Surrogate-model predictions

When a film of cubic PbTiO3(100) on InAs(100) is calculated with ML-predicted r²SCAN+rVV10, the work of separation is 0.9 J m⁻².
When the CuPd(110)/FeSi-type CoSi(001) interface is calculated with ML-predicted r²SCAN+rVV10 (remark: this method has passed no lab check, and failed one on pairs that react), the work of separation is 3.6 J m⁻².
We ran ML-predicted r²SCAN+rVV10 on a film of Mo2GaC(0001) on Ti3SiC2(10-12) and found that its work of separation is 4.9 J m⁻².
When the Ta(110)/SiC(11−20) (4H type) interface is calculated with ML-predicted r²SCAN+rVV10 (remark: this method failed its lab check), the work of separation is 4.2 J m⁻².
When Fd-3m ScNi2(100) on P-3m1 PtTe2(0001) is calculated with ML-predicted r²SCAN+rVV10, the work of separation is 2.2 J m⁻².
When a film of hexagonal Co(10-10) on CaAg(001) is calculated with ML-predicted r²SCAN+rVV10, the work of separation is 2.4 J m⁻².
We ran ML-predicted r²SCAN+rVV10 on the Cu3Au(111)/C-ended antiperovskite-type Ti3AlC(001) interface (remark: this method has passed no lab check, and failed one on pairs that react) and found that its work of separation is 2.8 J m⁻².
We ran ML-predicted r²SCAN+rVV10 on a film of Gd2BiO2(001) on ZnAl2O4(100) (remark: this method failed a lab check: work of separation) and found that its work of separation is 2.9 J m⁻².
We ran ML-predicted r²SCAN+rVV10 on a film of Fe3Al2Si4(001) on NbGa3(101) and found that its work of separation is 3.2 J m⁻².
When a film of Ti8Se3(20-1) on V3B4(110) is calculated with ML-predicted r²SCAN+rVV10, the work of separation is 4.5 J m⁻².
We ran ML-predicted r²SCAN+rVV10 on a film of Nb3Pt(100) on MgPd(100) and found that its work of separation is 3.9 J m⁻².
When a film of Mo3B2(100) on NiMnSb(110) is calculated with ML-predicted r²SCAN+rVV10, the work of separation is 3.7 J m⁻².